# Approximate values from a learned model for known or invented materials (not simulated directly)

ML-r2SCAN run on Ba3Ni2Ge3 in C2/m finished: CIE L* = 73.0
ML-r2SCAN run on AuRu in Cmcm finished: absorption cross section per unit volume of a small sphere in water from 700 to 1350 nm = 2.49 μm²/μm³